Output of a DFT surrogate.

ML-r2SCAN with HSE06's shift run on silicon hafnium oxide glass (Si0.62Hf0.38O2) (remark: a learned potential made the glass; this method failed a lab check) finished: estimated Tauc optical gap = 6.2 eV
ML-HSE06 hybrid DFT run on rhombohedral CsK3CdAsP (R3m) finished: estimated energy gap = 1.3 eV
ML-r2SCAN meta-GGA run on orthorhombic CaLaAl4 (Imm2) finished: heat of formation = -0.4 eV per atom
ML-r2SCAN+U run on hexagonal CaHgMo2O2F8 (P63/mmc), (20-21) surface, from the bulk band edges finished: ionisation energy = 6.6 eV
ML-r2SCAN meta-GGA run on film of Cd3Ga on Al2O3, interfacial oxygen 2 nm⁻² (remark: a learned potential made the glass; this method failed a lab check) finished: effective work function (EWF) = 4.5 eV
ML-r2SCAN+rVV10 run on trigonal Cs3KSb4S8 (P3), temperature: 300 finished: isotopically pure average lattice thermal conductivity at 300 K (r2SCAN, BTE) = 0.4 W/mK
ML-r2SCAN+rVV10 run on P2SeS2 (P21/c), (100) surface finished: surface energy σ = 0.2 J/m^2
ML-r2SCAN+rVV10 with HSE06 band edges run on Re(0001) coating on YAlO3(001) (orthorhombic perovskite structure) finished: n-SBH = 3.3 eV